At the ML-r2SCAN+rVV10 with HSE06 band edges level, F-43m ScPtSb(110) on P63/mmc Li3P(10-10) shows a valence offset (film less substrate) of 1.34 eV.
According to ML-r2SCAN+rVV10, I4/mmm SrGa4(112) on P4/mbm Mo3B2(100) (remark: this method failed a lab check) has a work of separation of 3.27 J/m².
According to ML-DFT (r2SCAN), Nb₂O₆Ra in P3̄1m has a static dielectric constant of 20.5.
At the ML-DFT (r2SCAN) level, amorphous Si76La16Zr8 oxide (remark: a learned potential made the glass) shows a static dielectric constant of 7.28.